Estimated by a model fitted to DFT

[estimated r2SCAN+rVV10] P4₂/nmc Nb₄O₅ (100)/Cmcm Nb₂B₃ (010) stack: work of separation = 4.29 J/m²
[estimated r2SCAN+rVV10] Pm3̄m praseodymium hexaboride (111)/Im3̄m vanadium (100) stack: work of separation = 3.46 J/m²
[estimated r2SCAN+rVV10] C2/m Nb2Se(001) on R-3m GaGeTe(0001) (remark: this method failed a lab check: work of separation): work of separation = 0.43 J/m²
[estimated r2SCAN+rVV10] Fm3̄m sodium oxide (110)/I4̄2m Cu₂HgGeS₄ (110) stack: work of separation = 1.12 J/m²
[estimated r2SCAN+rVV10] Fm-3m Na2S(111) on R-3m KNdTe2(0001): work of separation = 0.45 J/m²
[estimated r2SCAN+rVV10] Pnma LaAsTe(001) on R-3m SnSb2Te4(0001): work of separation = 0.55 J/m²
[estimated r2SCAN+rVV10] Cmcm TiSi2(010) on Pnma Ba3GeO(010) (remark: this method failed a lab check: work of separation): work of separation = 1.1 J/m²
[estimated r2SCAN+rVV10] scandium (0001) on V-terminated vanadium aluminum carbide (0001) (remark: this method has passed no lab check, and failed one on pairs that react): work of separation = 3.92 J/m²
[estimated r2SCAN+rVV10] Pm-3m ScAl3(100) on Pbam PbZrO3(001) (remark: this method failed a lab check: work of separation): work of separation = 1.81 J/m²
[estimated r2SCAN+rVV10] P3̄m1 platinum diselenide (0001)/P4/mbm Ta₃B₂ (110) stack: work of separation = 2.3 J/m²
[estimated r2SCAN+rVV10] Pm3̄m TiTc (110)/Pnma Ca₃AsN (100) stack (remark: this method failed a lab check: work of separation): work of separation = 1.1 J/m²
[estimated r2SCAN+rVV10] I4/mcm dihafnium silicide (001)/P2₁3 osmium monosilicide (100) stack (remark: this method failed a lab check: work of separation): work of separation = 5.55 J/m²
[estimated r2SCAN+rVV10] I4/mmm indium (101)/P4/mmm FeNi (101) stack: work of separation = 2.4 J/m²
[estimated r2SCAN+rVV10] Ibam silicon diselenide (010)/Pnma strontium zirconate (010) stack: work of separation = 0.38 J/m²
[estimated r2SCAN+rVV10] I4/mmm NbGa₃ (001)/Fd3̄m cobalt aluminate (100) stack (remark: this method failed a lab check: work of separation): work of separation = 1.43 J/m²
[estimated r2SCAN+rVV10] P3̄m1 Ho₂O₂Se (011̄1)/Cmcm CsCuO (110) stack: work of separation = 0.38 J/m²
[estimated r2SCAN+rVV10] P6₃/mmc Pt₂B (101̄0)/Pnnm platinum digermanide (010) stack: work of separation = 2.33 J/m²
[estimated r2SCAN+rVV10] Im3̄m sodium (100)/Pm3̄m strontium zirconate (110) stack (remark: this method failed a lab check: work of separation): work of separation = 0.53 J/m²
[estimated r2SCAN+rVV10] I4/mcm Ta2Ni(211) on Im-3m K(111): work of separation = 1.13 J/m²
[estimated r2SCAN+rVV10] P6/mmm BaAg₅ (112̄1)/Pm3̄m HoHg (100) stack: work of separation = 2.19 J/m²
[estimated r2SCAN+rVV10] P3̄m1 Ni₂In₃ (011̄1)/Pm3̄m TmIn₃ (100) stack: work of separation = 1.83 J/m²
[estimated r2SCAN+rVV10] I4/mcm Zr₂Ni (110)/Fm3̄m lithium bromide (100) stack (remark: this method failed a lab check: work of separation): work of separation = 0.76 J/m²
[estimated r2SCAN+rVV10] lanthanum (001) on diamond-type carbon (111) (remark: this method failed its lab check): work of separation = 1.73 J/m²
[estimated r2SCAN+rVV10] P4/mbm Hf₃Si₂ (100)/Cmcm Fe₃Al₂Si₄ (010) stack: work of separation = 3.81 J/m²
[estimated r2SCAN+rVV10] P63mc ZnS(0001)B on R-3m CdCl2(0001): work of separation = 0.23 J/m²
[estimated r2SCAN+rVV10] Pnna GeAsSe (001)/Fm3̄m cesium hexachloroplumbate(IV) (100) stack: work of separation = 0.13 J/m²
[estimated r2SCAN+rVV10] Cmcm ScGe2(021) on Pm-3m VRh3(110): work of separation = 4.44 J/m²
[estimated r2SCAN+rVV10] P4/mmm CoPt (101)/Fd3̄m LaRh₂ (111) stack: work of separation = 3.22 J/m²
[estimated r2SCAN+rVV10] P6₃/mmc tungsten disulfide (0001)/Fm3̄m potassium selenide (111) stack: work of separation = 0.25 J/m²
[estimated r2SCAN+rVV10] I4₁md niobium arsenide (101)/Fm3̄m copper (100) stack: work of separation = 2.7 J/m²
[estimated r2SCAN+rVV10] F-43m NiMnSb(111) on Pm-3n Nb3Ge(111): work of separation = 3.68 J/m²
[estimated r2SCAN+rVV10] Pm3̄m BaNbO₃ (100)/Pnnm copper diselenide (101) stack: work of separation = 1.93 J/m²